Estimates from a network trained on simulations for known or invented materials (not calculations)

SrMgZrSi5Mo2 (P-3m1) | ML-r²SCAN | K 118 GPa
cesium lithium gallium fluoride (Cs2LiGaF6) (R-3m) | ML-HSE | RI 1.483
Pd6SeAl (P-6m2) | ML-r²SCAN | electronic DOS g(E_F) 0.60 per eV per atom
Mg2PbSiP4 (I-4) | ML-r²SCAN | ρ_calc 3.62 g/cc